Learned estimates of DFT results for materials that may not exist (not calculations)

formula; symmetry; functional; shear modulus [GPa]
SrB2O4; #9; ML-r2SCAN+rVV10; 40.7
aluminum strontium oxide (AlSr2O4); #74; ML-r2SCAN+U; 44.7